Machine-learning estimates, not calculations

| crystal | method | remark | ideal work of separation [J m⁻²] |
|---|---|---|---|
| YbSi2(10-11) covered by Ru2Si(100) | surrogate r2SCAN+rVV10 | - | 4.04 |
| cubic CdS(100) covered by CuAl(001) | surrogate r2SCAN+rVV10 | this method failed a lab check: work of separation | 1.79 |
| P-3m1 CaMg2Sb2(0001) on P63/mmc BN(0001) | surrogate r2SCAN+rVV10 | - | 0.32 |
| BAsO4(100) covered by NbTe4(110) | surrogate r2SCAN+rVV10 | this method failed a lab check: work of separation | 0.25 |
| NiB(010) covered by TiC(100) | surrogate r2SCAN+rVV10 | - | 3.53 |
| P21212 Pd7Se4(010) on Cmc21 Rb2Se3(110) | surrogate r2SCAN+rVV10 | this method failed a lab check: work of separation | 0.78 |
| cubic ZnS(111)A covered by Ir2P(111) | surrogate r2SCAN+rVV10 | this method failed a lab check: work of separation | 1.59 |
| Zr(0001)/Ti-terminated Ti2SnC(0001) stack | surrogate r2SCAN+rVV10 | this method has passed no lab check, and failed one on pairs that react | 3.92 |
| Cu3Au(100) covered by VB2(10-12) | surrogate r2SCAN+rVV10 | - | 3.85 |
| tetragonal BaTiO3(100) covered by RbYS2(10-11) | surrogate r2SCAN+rVV10 | - | 0.65 |
| CaBr2(110) covered by TaB2(10-11) | surrogate r2SCAN+rVV10 | this method failed a lab check: work of separation | 0.38 |
| SrCaSi(100) covered by ZrC(100) | surrogate r2SCAN+rVV10 | this method failed a lab check: work of separation | 0.98 |
| P21 HfZrO4(102) [ferroelectric hafnia (210)] on R-3 CaSnF6(01-12) | surrogate r2SCAN+rVV10 | - | 0.98 |
| CuBSe2(101) covered by hexagonal MoS2(0001) | surrogate r2SCAN+rVV10 | - | 0.41 |
| Fe(110)/SrVO3(110) stack | surrogate r2SCAN+rVV10 | this method has passed no lab check, and failed one on pairs that react | 1.81 |
| I4/mmm ZrAl3(001) on Pnma FeB(210) | surrogate r2SCAN+rVV10 | - | 3.42 |
| ScB2(10-11) covered by Li(111) | surrogate r2SCAN+rVV10 | - | 2.04 |
| Ca4As2O(001) covered by Cu(110) | surrogate r2SCAN+rVV10 | this method failed a lab check: work of separation | 1.47 |
| cubic ZnS(100) covered by WB(001) | surrogate r2SCAN+rVV10 | this method failed a lab check: work of separation | 1 |
| CsBr(110) covered by CuAl(11-2) | surrogate r2SCAN+rVV10 | this method failed a lab check: work of separation | 0.57 |
| SrZnO2(001) covered by hexagonal Co(10-11) | surrogate r2SCAN+rVV10 | this method failed a lab check: work of separation | 1.77 |
| Ir(111)/corundum-structured In2O3(11−20) stack | surrogate r2SCAN+rVV10 | this method failed a lab check: a work of adhesion's change between two substrates | 1.69 |
| Ag(001)/N-terminated MoN(11−20) stack | surrogate r2SCAN+rVV10 | this method has passed no lab check, and failed one on pairs that react | 1.15 |
| Y2C(0001) covered by PdGe(111) | surrogate r2SCAN+rVV10 | - | 2.97 |
| CuZn(110)/polar orthorhombic hafnia-structured HfO2(110) stack | surrogate r2SCAN+rVV10 | this method failed a lab check: a work of adhesion's change between two substrates | 1.34 |
| Ca3PN(100) covered by TiRu(100) | surrogate r2SCAN+rVV10 | this method failed a lab check: work of separation | 2.16 |
| LiC(101) covered by ScAlN2(010) [wurtzite (10-10)] | surrogate r2SCAN+rVV10 | - | 1.67 |
| CaSe(100) covered by TmOI(001) | surrogate r2SCAN+rVV10 | - | 0.23 |
| Cr3C2(001) covered by Ta2GaC(0001) | surrogate r2SCAN+rVV10 | - | 5.34 |
| Ag3Sn(001) covered by TaRu(110) | surrogate r2SCAN+rVV10 | - | 2.93 |
| BaAl2O4(0001) covered by LaCu2(10-11) | surrogate r2SCAN+rVV10 | this method failed a lab check: work of separation | 1.59 |
| hexagonal La(0001) covered by HfB2(0001) | surrogate r2SCAN+rVV10 | - | 3.98 |